Sr9Ga6Co2Sb2O26 (P-1)
functional: ML-r²SCAN+U
formation energy per atom: -2.49 eV/atom

Ca16Ir (Im-3m, no. 229)
functional: ML-r2SCAN
formation energy per atom: -0.04 eV/atom

Nb3VNi3O12 (P21212)
functional: ML-r²SCAN+U
formation energy per atom: -2.38 eV/atom

La9Rh2Sb7 (Immm)
functional: ML-r²SCAN+rVV10
formation energy per atom: -1.27 eV/atom

LiCuGa2 (Fm-3m)
functional: ML-r²SCAN+rVV10
formation energy per atom: -0.15 eV/atom

Zn2SeS (P-4m2)
functional: ML-r²SCANh
formation energy per atom: -0.95 eV/atom

CeMg2Zn2In4 (R-3m)
functional: ML-r2SCAN
formation energy per atom: -0.24 eV/atom

Sr2Sc7Hf2Mo3Te2O2N (P4mm, no. 99)
functional: ML-r2SCAN
formation energy per atom: -1.28 eV/atom

Al2HfSe5 (P2_1/m, no. 11)
functional: ML-r²SCAN+rVV10
formation energy per atom: -1.15 eV/atom

BaSrCa2Re2Mo2O12 (P-1, no. 2)
functional: ML-r2SCAN
formation energy per atom: -2.49 eV/atom

NiMnSn2S5 (Cmc2_1, no. 36)
functional: ML-r²SCAN+rVV10
formation energy per atom: -0.55 eV/atom

Sr2RhAl3 (R-3m)
functional: ML-r2SCAN
formation energy per atom: -0.43 eV/atom